Estimated by a model fitted to DFT

Compound & Theory & Remark & Work of separation [J/m²] \\
\hline
Cmcm YGe3(001) on P42/nmc HfO2(100) & ML-predicted r2SCAN+rVV10 & this method failed a lab check: work of separation & 1.1 \\
KPrTe$_{2}$ (10-14)/InGaP$_{2}$ (100) [zincblende (110)] interface & ML-predicted r2SCAN+rVV10 & - & 0.4 \\
InTe (110)/Rb$_{2}$S (110) interface & ML-predicted r2SCAN+rVV10 & this method failed a lab check: work of separation & 0.6 \\
film of Ag (001) on B-terminated MgB$_{2}$ (10−14) & ML-predicted r2SCAN+rVV10 & this method has passed no lab check, and failed one on pairs that react & 1.8 \\
TiSb$_{2}$ (112)/Pm (0001) interface & ML-predicted r2SCAN+rVV10 & - & 2.4 \\
film of TiN (001) on ZrSi$_{2}$ (001) & ML-predicted r2SCAN+rVV10 & this method has passed no lab check, and failed one on pairs that react & 1.8 \\
PtCoO$_{2}$ (0001)/Fe (110) interface & ML-predicted r2SCAN+rVV10 & - & 5.9 \\
Sr$_{3}$Ti$_{2}$O$_{7}$ (001)/LaOF (001) interface & ML-predicted r2SCAN+rVV10 & - & 1.4 \\
HoMg (100)/TiSe$_{2}$ (0001) interface & ML-predicted r2SCAN+rVV10 & - & 2.4 \\
Pnma PdSi(011) on Cmc21 Zn2PN3(100) & ML-predicted r2SCAN+rVV10 & this method failed a lab check: work of separation & 1.8 \\
P-3m1 Er2O2Se(01-11) on Fd-3m MgSc2S4(100) & ML-predicted r2SCAN+rVV10 & - & 0.7 \\
ZrGe$_{2}$ (010)/CuGaS$_{2}$ (110) interface & ML-predicted r2SCAN+rVV10 & this method failed a lab check: work of separation & 1.6 \\
SrMg$_{2}$N$_{2}$ (0001)/Sc$_{2}$O$_{2}$S (0001) interface & ML-predicted r2SCAN+rVV10 & - & 1.7 \\
Zr$_{2}$InN (0001)/NbO (100) interface & ML-predicted r2SCAN+rVV10 & - & 4 \\
YRh$_{2}$ (100)/Si (110) interface & ML-predicted r2SCAN+rVV10 & this method failed a lab check: work of separation & 3.5 \\
Fm-3m MgS(100) on P4/nmm BaHfN2(001) & ML-predicted r2SCAN+rVV10 & - & 0.6 \\
Pb$_{3}$O$_{4}$ (100)/SrO (100) interface & ML-predicted r2SCAN+rVV10 & - & 0.8 \\
TiIr$_{3}$ (110)/Au (111) interface & ML-predicted r2SCAN+rVV10 & - & 3.2 \\
LaRu$_{2}$ (111)/ThNi$_{2}$ (0001) interface & ML-predicted r2SCAN+rVV10 & - & 3.2 \\
LiPd (0001)/YB$_{2}$ (11-20) interface & ML-predicted r2SCAN+rVV10 & - & 3.1 \\
Hf$_{3}$Ge$_{2}$ (100)/ThRh$_{3}$ (100) interface & ML-predicted r2SCAN+rVV10 & - & 5.3 \\
Zr$_{3}$AlN (021)/TbMg (100) interface & ML-predicted r2SCAN+rVV10 & - & 2.7 \\
Imma BaAg2(011) on P63/mmc Ti2AlN(0001) & ML-predicted r2SCAN+rVV10 & - & 2.2 \\
Pm-3n Mo3Ge(100) on R-3m BaGeF6(10-10) & ML-predicted r2SCAN+rVV10 & this method failed a lab check: work of separation & 0.9 \\
Cmcm ZrSi2(010) on Cmcm CrB(010) & ML-predicted r2SCAN+rVV10 & - & 4.8 \\
SrPd$_{5}$ (10-10)/ZnV$_{2}$O$_{6}$ (001) interface & ML-predicted r2SCAN+rVV10 & this method failed a lab check: work of separation & 1.6 \\
NiCl$_{2}$ (0001)/Bi$_{2}$O$_{2}$Se (101) interface & ML-predicted r2SCAN+rVV10 & - & 0.3 \\
Ti$_{3}$InN (100)/TiRu (110) interface & ML-predicted r2SCAN+rVV10 & - & 4 \\
SrHg (100)/MgAl$_{2}$O$_{4}$ (100) interface & ML-predicted r2SCAN+rVV10 & this method failed a lab check: work of separation & 2.4 \\
Ni$_{2}$Si (100)/Na$_{2}$Se (110) interface & ML-predicted r2SCAN+rVV10 & this method failed a lab check: work of separation & 1.2 \\
film of AgMg (110) on Na$_{2}$O (111) & ML-predicted r2SCAN+rVV10 & this method failed a lab check: a work of adhesion's change between two substrates & 0.7 \\
Pm-3n W(100) on P213 CoSi(100) & ML-predicted r2SCAN+rVV10 & - & 4.7 \\